These calculated values have been blurred a little, so none is exact

- bixbyite In$_2$O$_3$, nitrogen–magnesium complex ($\mathrm{N_{O}}$–$\mathrm{Mg_{In}}$): approximate DFT-HSE06 (2+/1+) thermodynamic transition level above the valence band edge 1.74 eV
- 4H-SiC, phosphorus–magnesium complex ($\mathrm{P_{Si}}$–$\mathrm{Mg_{Si}}$): approximate DFT-HSE06 (1+/0) thermodynamic transition level above the valence band edge 0.21 eV
- HfO$_2$ (Pca2$_1$, orthorhombic), fluorine–carbon complex ($\mathrm{F_{O}}$–$\mathrm{C_{O}}$): approximate DFT-HSE06 (4+/2+) thermodynamic transition level above the valence band edge 2.87 eV
- α-quartz SiO2 (P3221), N on O's site next to interstitial Na: approximate DFT-HSE06 (1+/0) thermodynamic transition level above the valence band edge 2.02 eV
- zinc-blende GaP (F-43m), Cd on Ga's site next to Mg on Ga's site: approximate DFT-HSE06 (1-/2-) thermodynamic transition level above the valence band edge 0.1 eV
- InP, vacancy–cadmium complex ($\mathrm{V_{In}}$–$\mathrm{Cd_{In}}$): approximate DFT-HSE06 (remark: Cd_In–v_In can rearrange into a lower defect; at or just beyond a band edge in HSE06) (3-/4-) thermodynamic transition level above the valence band edge 1.56 eV